Estimates for ideal, clean interfaces

F-43m SiC(111)A on P-3m1 SrMg2N2(0001); ML-predicted r2SCAN+rVV10; ideal work of separation (W_sep): 2.8 J/m^2
PtAl(110) on Pt3Si(10-1); ML-predicted r2SCAN+rVV10; ideal work of separation (W_sep): 3.5 J/m^2
TaSe3(10-1) on TaVO5(010); ML-predicted r2SCAN+rVV10 (remark: this method failed a lab check: work of separation); ideal work of separation (W_sep): 0.2 J/m^2
Y2BiO2(101) on Ti5Se4(100); ML-predicted r2SCAN+rVV10; ideal work of separation (W_sep): 0.5 J/m^2
YGe(010) on PdAs2(110); ML-predicted r2SCAN+rVV10; ideal work of separation (W_sep): 2.2 J/m^2
TmAu(100) on hexagonal Co(0001); ML-predicted r2SCAN+rVV10; ideal work of separation (W_sep): 3.5 J/m^2
NbGe2(0001) on TaRu(110); ML-predicted r2SCAN+rVV10; ideal work of separation (W_sep): 4.2 J/m^2
YCu5(10-10) on Fe3Al(100); ML-predicted r2SCAN+rVV10; ideal work of separation (W_sep): 3.3 J/m^2
I41/amd Sn(100) on C2/m NbTe2(20-1); ML-predicted r2SCAN+rVV10; ideal work of separation (W_sep): 0.5 J/m^2
Pnma YScO3(100) on R3c BiFeO3(11-20); ML-predicted r2SCAN+rVV10; ideal work of separation (W_sep): 2.8 J/m^2
Dy(0001) on MgF2(100); ML-predicted r2SCAN+rVV10 (remark: this method failed a lab check: work of separation); ideal work of separation (W_sep): 1 J/m^2
interface between Sc(0001) and rock salt-structured LiF(001); ML-predicted r2SCAN+rVV10 (remark: this method failed a lab check: a work of adhesion's change between two substrates); separation work: 0.6 J/m^2